Estimates for ideal, clean interfaces

the I4/mcm Ir3Si(001)/Cmcm Gd3NbO7(010) interface was studied in estimated r2SCAN+rVV10 (remark: this method failed a lab check: work of separation), where its work per unit area to separate the interface into two free surfaces equals 1.55 J/m².
P63/mmc Be(0001) on I4/mcm SrS2(001) was studied in estimated r2SCAN+rVV10 (remark: this method failed a lab check: work of separation), where its work per unit area to separate the interface into two free surfaces equals 1.98 J/m².